Estimates, from a fitted model

compound | ML-estimated static dielectric constant ε_s
MgFeSO is 11
Ba6HoTaPd2O12 is 17
Fe2W3O8 is 15
GaPbCoO4 [No. 62] is 16
CsH2O4 is 5.9
CsZnVO4 is 7.9
Ba2LaSb0.9P0.1O6 [No. 148] is 20
PbTi0.9Hf0.1O3 is 120
Ba2VCrO6 is 15
Ag0.1FNa0.9 is 5.7
GaH9C3VOBr3 is 4.3
CaFe3Ru4O12 is 21
KB3O5 is 4.9
Se0.71Te0.29 is 19
MnY2CuO6 is 17
CsAlSe2 is 7.3
YbSrAsO is 20
Ba2WAs2O10 is 11
Ca4Ta2O9 is 15
Tl3SbSe3 is 34
BaSr4P4O15 is 10
Sr0.4Ca2.6NiNb2O9 is 25
GdGa3F12 is 6.6
SrSn(GeO3)3 is 9
Ca3LaNb3O12 is 34
Sm2SrO4 is 21
Zn0.5Ca0.5O is 14
FeSc2Se4 is 14
Ca2BaF6 is 7.9
Ba3SNb2O9 [No. 164] is 28
chalcopyrite MgSnP2 is 11
RbSSnN [No. 57] is 10